# A fitted model's guesses

[ML-r2SCAN+rVV10 with HSE06 band edges] monoclinic NbAs2(10-1) contact to tetragonal WO3(001) (remark: this method failed a lab check): electron injection barrier = -0.60 eV